Estimates for ideal, clean interfaces

With estimated r2SCAN+rVV10, we obtain for CsCl-type SmRh(110) on top of cubic CdS(110) (remark: this method failed a lab check: work of separation) a work of separation W_sep of 1.74 J/m2. With estimated r2SCAN+rVV10, we obtain for antifluorite Rh2P(100) on top of hexagonal Pt2B(10-10) a work of separation W_sep of 4.29 J/m2. Calculations on fcc Cu(111) on top of monoclinic BiSe2(100) with estimated r2SCAN+rVV10 (remark: this method failed a lab check: work of separation) yield a work of separation W_sep of 1.67 J/m2. Calculations on P42/mnm MoO2(100) on Pm-3n V3Ge(100) with estimated r2SCAN+rVV10 yield a work of separation W_sep of 3.37 J/m2. With estimated r2SCAN+rVV10, we obtain for Pm-3m TbHg(100) on R-3m BaGeF6(10-10) (remark: this method failed a lab check: work of separation) a work of separation W_sep of 2.8 J/m2. Calculations on D022 NbGa3(101) on top of β′-NbRu(101) with estimated r2SCAN+rVV10 yield a work of separation W_sep of 4.02 J/m2. Calculations on baddeleyite-type ZrO2(111) covered by Zr(0001) with estimated r2SCAN+rVV10 (remark: this method failed a lab check: a work of adhesion's change between two substrates) yield a work of separation W_sep of 2.31 J/m2. With estimated r2SCAN+rVV10, we obtain for Re-terminated ReB2(0001) covered by Sr(001) (remark: this method has passed no lab check, and failed one on pairs that react) a work of separation W_sep of 1.91 J/m2. Calculations on cubic BeS(110) on top of monoclinic As2S3(010) with estimated r2SCAN+rVV10 yield a work of separation W_sep of 0.23 J/m2. Calculations on rock-salt ThSe(100) on top of cubic GaAs(110) with estimated r2SCAN+rVV10 (remark: this method failed a lab check: work of separation) yield a work of separation W_sep of 1.2 J/m2. With estimated r2SCAN+rVV10, we obtain for hexagonal ZnS(10-10) [4H polytype] on top of wurtz-stannite Cu2MgSiS4(010) a work of separation W_sep of 0.58 J/m2. Calculations on Pnma Co2Si(100) on P42/mnm ZnF2(100) with estimated r2SCAN+rVV10 (remark: this method failed a lab check: work of separation) yield a work of separation W_sep of 1.19 J/m2. Calculations on hexagonal CdS(11-20) on top of cubic PbS(111) with estimated r2SCAN+rVV10 yield a work of separation W_sep of 0.4 J/m2. With estimated r2SCAN+rVV10, we obtain for tetragonal YB4(100) on top of hexagonal LaSeF(10-12) (remark: this method failed a lab check: work of separation) a work of separation W_sep of 1.66 J/m2. With estimated r2SCAN+rVV10, we obtain for tetragonal HfO2(001) on top of MoSi2-type OsAl2(001) a work of separation W_sep of 1.93 J/m2. Calculations on I4/mcm Nb5Si3(110) on I4/mmm TiGa3(101) with estimated r2SCAN+rVV10 yield a work of separation W_sep of 4.15 J/m2. Calculations on cubic NdSe(100) on top of cubic MgRh2O4(100) with estimated r2SCAN+rVV10 (remark: this method failed a lab check: work of separation) yield a work of separation W_sep of 3.97 J/m2. With estimated r2SCAN+rVV10, we obtain for hexagonal Ti2GaC(0001) on top of bcc K(100) a work of separation W_sep of 0.91 J/m2. With estimated r2SCAN+rVV10, we obtain for AlB2-type ThNi2(10-11) on top of fcc Cu(110) a work of separation W_sep of 3.05 J/m2. Calculations on tetragonal Ga2AsP(100) [zincblende (110)] on top of tetragonal BiOI(001) with estimated r2SCAN+rVV10 yield a work of separation W_sep of 0.19 J/m2. Calculations on W-terminated WC(0001) covered by La(001) with estimated r2SCAN+rVV10 (remark: this method has passed no lab check, and failed one on pairs that react) yield a work of separation W_sep of 2.72 J/m2. With estimated r2SCAN+rVV10, we obtain for Im-3m Cs(100) on Pm-3m Pd3Sn(100) a work of separation W_sep of 1.45 J/m2. With estimated r2SCAN+rVV10, we obtain for hexagonal PtSn(10-11) on top of cubic CoSi2(110) a work of separation W_sep of 2.78 J/m2. Calculations on hexagonal Ti2GaC(0001) on top of orthorhombic MgB4(001) with estimated r2SCAN+rVV10 (remark: this method failed a lab check: work of separation) yield a work of separation W_sep of 4.81 J/m2. Calculations on tetragonal MoSi2(110) on top of CaCu5-type ThIr5(11-21) with estimated r2SCAN+rVV10 yield a work of separation W_sep of 4.35 J/m2. With estimated r2SCAN+rVV10, we obtain for fcc Au(100) on top of rhombohedral RbErS2(10-14) (remark: this method failed a lab check: work of separation) a work of separation W_sep of 0.95 J/m2. With estimated r2SCAN+rVV10, we obtain for TaB(111) covered by Cu3Au(111) (remark: this method has passed no lab check, and failed one on pairs that react) a work of separation W_sep of 3.42 J/m2. With estimated r2SCAN+rVV10, we obtain for pyrochlore Bi2Ir2O7(110) on top of TiO2(101) (I4_1/amd) (remark: this method failed a lab check: work of separation) a work of separation W_sep of 1.41 J/m2. Calculations on Fm-3m Pt(100) on I4/m Ta4N5(100) with estimated r2SCAN+rVV10 yield a work of separation W_sep of 3.86 J/m2. With estimated r2SCAN+rVV10, we obtain for tetragonal ZrO2(101) on top of orthorhombic ThS2(011) a work of separation W_sep of 1.21 J/m2. With estimated r2SCAN+rVV10, we obtain for Pm-3m MgAg(110) on I41md NbAs(103) a work of separation W_sep of 1.73 J/m2. Calculations on A15 Nb3Au(110) on top of orthorhombic BaZnF4(010) with estimated r2SCAN+rVV10 (remark: this method failed a lab check: work of separation) yield a work of separation W_sep of 1.1 J/m2.